Estimates from a network trained on simulations for known or invented materials:

## Ba2LaO6Ta in C2/m, no. 12, (1 1 1) surface
ML-r²SCAN results
ionization energy: 5.5 eV

## Ba2Cu2HfO5 in C2/m, no. 12, (3 1 0) surface
ML-r2SCAN+rVV10 results
ionization energy: 3.7 eV

## Se5Tl4 in Cm, no. 8, (0 1 0) surface
ML-r2SCAN+rVV10 results
ionization energy: 4.9 eV

## CuO2Sr in P4/mmm, no. 123, (1 0 2) surface
ML-r2SCAN+U results
ionization energy: 4.7 eV

## GeMgO3 in Pbcn, no. 60, (1 1 0) surface
ML-r²SCAN results
ionization energy: 7.4 eV

## Po2RbTi in C2/c, no. 15, (1 1 -1) surface
ML-r2SCAN+rVV10 results
ionization energy: 3.7 eV

## O5SiY2 in C2/c, no. 15, (2 0 -1) surface
ML-r²SCAN results
ionization energy: 6.5 eV

## SrY2Co2ThO8 in P4/mmm, (103) surface
ML-r²SCAN results
ionization energy: 4.2 eV

## F6SbTl in R-3, no. 148, (11-20) surface
ML-r2SCAN+rVV10 results
ionization energy: 9.0 eV

## GeO4S in Cmcm, no. 63, (1 1 2) surface
ML-r²SCAN results
ionization energy: 7.3 eV

## InNb3O9 in R-3m, no. 166, (10-11) surface
ML-r2SCAN+rVV10 results
ionization energy: 7.6 eV

## HfO6SiSr2 in Fm-3m, no. 225, (1 1 0) surface
ML-r²SCAN results
ionization energy: 6.2 eV